Approximate values: calculated results with some random noise added.

The approximate r²SCAN migration energy along [0 0 1] for migration of the C interstitial in rutile GeO2 (4+ charge state) is about 1.9 eV.
Going by approximate r²SCAN, the E_mig for 3D diffusion for the Y–vacancy pair moving on the Al sublattice in corundum Al2O3 (3- charge state) should be 2.17 eV.
The approximate HSE06 number for the migration energy along [1 -1 -1] of H migration by the interstitial mechanism in LiTaO3 (R3c, rhombohedral, charge +1) is about 0.49 eV.
For Ag migration by the interstitial mechanism in BN (F-43m, zinc-blende, charge +1), we find the approximate r²SCAN E_mig for 3D diffusion to be 2.0 eV.
The migration energy along [0 1 0] for Ag migration by the interstitial mechanism in Al2O3 (C2/m, θ-phase, charge +1) (remark: The lowest form's or the saddle's largest moves, in the smaller cell and then in HSE06, add up to over 0.8 Å, so HSE06's value is less sure), according to approximate HSE06, is 0.5 eV.
For migration of the Ti interstitial in bulk 2H-WS2 (1+ charge state, unpaired electrons: 3), approximate HSE06 gives the energy barrier for migration within the (0 0 1) plane as 0.52 eV.
Evaluating the migration energy along [0 0 1] for migration of the Zn interstitial in α-quartz GeO2 (2+ charge state) with approximate HSE06 gives about 0.2 eV.
For a system consisting of Cl migration by the interstitial mechanism in LiTaO3 (R3c, rhombohedral, charge -1) (remark: In r2SCAN another form that isn't compact lies up to 0.3 eV below the one that the barrier counts from), the approximate HSE06 E_mig for 3D diffusion is about 0.78 eV.
Note that the approximate r²SCAN migration energy along [0 0 1] for migration of the Sn interstitial in orthorhombic Si2N2O (neutral charge state) is 1.01 eV.
The table lists the approximate r²SCAN E_mig for 3D diffusion for migration of the He interstitial in fcc Ni as 0.23 eV.
Here the migration energy along [0 0 1] for Pd migration by the interstitial mechanism in ZrSiO4 (I41/amd, zircon-type, charge +2) is given by approximate r²SCAN as about 0.8 eV.
Approximate HSE06 puts the E_mig for 3D diffusion for migration of the Au interstitial in bixbyite In2O3 (3+ charge state) at about 1.1 eV.
At the approximate r²SCAN level, the E_mig for 3D diffusion for the Cu–vacancy pair moving on the W sublattice in bcc W is about 1.99 eV.
For the Ge–vacancy pair moving on the Si sublattice in fluorite-type NiSi2, the approximate r²SCAN E_mig for 3D diffusion is about 1.3 eV.
The E_mig for 3D diffusion that approximate r²SCAN assigns to migration of the B interstitial in bixbyite Y2O3 (3+ charge state) is 2.25 eV.
The approximate r²SCAN data give the migration energy along [0 1 0] for migration of the Br interstitial in θ-Al2O3 (1+ charge state) as about 0.1 eV.
For reference, the approximate r²SCAN E_mig for 3D diffusion for migration of the Co interstitial in zincblende BN (1+ charge state, unpaired electrons: 2) is about 1.9 eV.
The value we adopt for the approximate HSE06 energy barrier for migration within the (0 0 1) plane of migration of the Pt interstitial in rhombohedral YOF (neutral charge state) is 1.9 eV.
